Surrogate-model predictions

Crystal  Method  Remark  Separation work [J m-2]
R-3m CdCN2(01-12) on Pnma GdAlO3(100)  surrogate r²SCAN+rVV10  -  1.6
ThTe (111) [Pm-3m] on IrGe4 (0001) [P3_121]  surrogate r²SCAN+rVV10  -  3.2
Im-3m Ta(110) on R-3c Al2O3(01-12)  surrogate r²SCAN+rVV10  this method failed a lab check: work of separation  2
MoP2 (111) [Cmc2_1] on YZn (110) [Pm-3m]  surrogate r²SCAN+rVV10  -  2.9